Estimated by a model fitted to DFT

Ni(111) on Ni2Si(100) (Co2Si structure) was studied in ML-r²SCAN+rVV10 (remark: this method has passed no lab check, and failed one on pairs that react), where its work of separation equals 4 J/m².
Within ML-r²SCAN+rVV10, ferroelectric orthorhombic HfO2 (100) deposited on CaSb2O6 (10-12) is found to have a work of separation of 2.4 J/m².